Rough figures, taken from calculations and perturbed at random

Crystal & Space group & System & Method & Remark & Result \\
\hline
monoclinic HfO2 & P21/c & Zr on Hf's site next to interstitial H & approximate HSE06 hybrid DFT & - & (+/-) transition level above the valence band 3.83 eV \\
WC-type tantalum nitride & - & vacancy-mediated Ru diffusion on the Ta sublattice & approximate r2SCAN meta-GGA & 2 of the search's elastic bands or relaxations gave no result, which could hide a lower path & energy barrier for migration within the (0 0 1) plane 3.68 eV \\
bixbyite yttrium oxide & - & As diffusing interstitially, triply positive & approximate r2SCAN meta-GGA & - & migration barrier in all three dimensions 1.47 eV \\
rutile GeO2 & P42/mnm & N on O's site next to N on O's site & approximate HSE06 hybrid DFT & - & (0/-) acceptor level above the valence band 2.03 eV \\
rutile SnO2 & P42/mnm & Zn on Sn's site next to Zn on Sn's site & approximate HSE06 hybrid DFT & Zn_Sn–Zn_Sn(-4) may not be converged & (3-/4-) transition level below the conduction band 0.38 eV \\
zinc telluride & - & He diffusing interstitially, net charge 0 & approximate HSE06 hybrid DFT & - & migration barrier in all three dimensions 0.93 eV \\
sapphire (alumina) & - & C substitutional on O complexed with a Ca substitutional on Al & approximate HSE06 hybrid DFT & - & complex binding energy (positive if bound) for $\mathrm{C_{O}}$[2+] + $\mathrm{Ca_{Al}}$[-] -> ($\mathrm{C_{O}}$–$\mathrm{Ca_{Al}}$)[+] 1.9 eV \\
3C-silicon carbide & - & Al substitutional on Si complexed with a N substitutional on C & approximate HSE06 hybrid DFT & Al_Si(0) may not be converged & complex binding energy (positive if bound) for neutral defects 2.63 eV \\
diamond (carbon) & - & substitutional O complexed with substitutional P & approximate HSE06 hybrid DFT & - & (2+/+) double donor level above the valence band 0.8 eV \\
monoclinic zirconia & P2$_{1}$/c, no. 14 & C substitutional on O complexed with a Ge substitutional on Zr & approximate HSE06 hybrid DFT & - & (4+/2+) transition level above the valence band 2.33 eV \\
cubic Sc2O3 & Ia-3 & Al on Sc's site next to a vacancy of Sc & approximate HSE06 hybrid DFT & - & complex binding energy (positive if bound) for neutral defects 0.52 eV \\
gallium nitride & - & Be substitutional on Ga complexed with a Fe substitutional on Ga & approximate HSE06 hybrid DFT & - & complex binding energy (positive if bound) for Fermi level in the middle of the gap 0.29 eV \\
monoclinic gallium oxide & - & Al substitutional on Ga complexed with an In substitutional on Ga & approximate HSE06 hybrid DFT & - & complex binding energy (positive if bound) for neutral defects 0.11 eV \\
alpha-quartz silica & P3$_{2}$21, no. 154 & P substitutional on Si complexed with a H interstitial & approximate HSE06 hybrid DFT & P_Si–H_i(+2) is lower with its parts further apart & complex binding energy (positive if bound) for $\mathrm{P_{Si}}$[+] + $\mathrm{H_{i}}$[+] -> ($\mathrm{P_{Si}}$–$\mathrm{H_{i}}$)[2+] -1.45 eV \\
cadmium telluride & - & Mo diffusing interstitially, singly positive, unpaired electrons: 5 & approximate r2SCAN meta-GGA & - & migration barrier in all three dimensions 0.01 eV \\
silicon & - & substitutional Bi complexed with substitutional S & approximate HSE06 hybrid DFT & - & complex binding energy (positive if bound) for $\mathrm{Bi_{Si}}$[+] + $\mathrm{S_{Si}}$[0] -> ($\mathrm{Bi_{Si}}$–$\mathrm{S_{Si}}$)[+] 0.87 eV \\
zinc oxide & - & Ag substitutional on Zn complexed with a Li interstitial & approximate HSE06 hybrid DFT & - & complex binding energy (positive if bound) for Fermi level at the conduction band minimum 0.51 eV \\
cubic calcium fluoride & - & native F interstitial complexed with a H interstitial & approximate HSE06 hybrid DFT & - & complex binding energy (positive if bound) for neutral defects 6.08 eV \\
zircon-type ZrSiO$_{4}$ & - & Hf diffusing interstitially, doubly positive & approximate r2SCAN meta-GGA & In r2SCAN a form with the displaced host atom further from the guest, or the host further rearranged, lies up to 0.1 eV below the lowest compact form & [0 0 1] migration barrier 0.35 eV \\
aluminum arsenide & - & vacancy-mediated Be diffusion on the Al sublattice, net charge -4 & approximate r2SCAN meta-GGA & The guest and the vacancy have formal charges of one sign, so they may repel, and be kept together only by the definition & migration barrier in all three dimensions 1.79 eV \\
monoclinic IGZO & P2/m, no. 10 & Al substitutional on Ga complexed with a Sn substitutional on Ga, long-range-ordered alloy & approximate HSE06 hybrid DFT & - & complex binding energy (positive if bound) for neutral defects 0.46 eV \\
wurtzite AlN & P63mc & Mg on Al's site next to S on N's site & approximate HSE06 hybrid DFT & - & complex binding energy (positive if bound) for Fermi level at the valence band maximum 0.64 eV \\
Si3N4 & P63/m & Li migration by the interstitial mechanism, β-phase, charge +1 & approximate HSE06 hybrid DFT & - & [0 0 1] migration barrier 0.03 eV \\
bixbyite indium oxide & - & Ga substitutional on In complexed with a Hf substitutional on In & approximate HSE06 hybrid DFT & - & complex binding energy (positive if bound) for neutral defects -0.01 eV \\
monoclinic HZO & Pc, no. 7 & Sr substitutional on Hf complexed with a W substitutional on Hf, long-range-ordered alloy & approximate HSE06 hybrid DFT & some electrons of Sr_Hf–W_Hf(-5) may be the host's own; Sr_Hf–W_Hf(-5) may not be converged & (3-/5-) transition level below the conduction band 0.7 eV \\
magnesium oxide & - & Li substitutional on Mg complexed with a Li substitutional on Mg & approximate HSE06 hybrid DFT & - & complex binding energy (positive if bound) for Fermi level at the valence band maximum 0.23 eV \\
gallium arsenide & - & Si substitutional on As complexed with a Ga vacancy defect & approximate HSE06 hybrid DFT & Si_As–v_Ga can rearrange into a lower defect; v_Ga can rearrange into a lower defect & complex binding energy (positive if bound) for $\mathrm{Si_{As}}$[-] + $\mathrm{Vac_{Ga}}$[-] -> ($\mathrm{Si_{As}}$–$\mathrm{Vac_{Ga}}$)[2-] 0.75 eV \\
TiO2 & I41/amd & Al migration by the vacancy mechanism, anatase, on Ti's site, paired with a vacancy of Ti, charge -5 & approximate r2SCAN meta-GGA & The guest and the vacancy have formal charges of one sign, so they may repel, and be kept together only by the definition & energy barrier for migration within the (1 0 $\bar{1}$) plane 2.29 eV \\
hexagonal La2O3 & P-3m1 & F on O's site next to interstitial O & approximate HSE06 hybrid DFT & the host may rearrange around F_O–O_i(+2); the host may rearrange around F_O–O_i(+1) & (2+/+) double donor level above the valence band 0.46 eV \\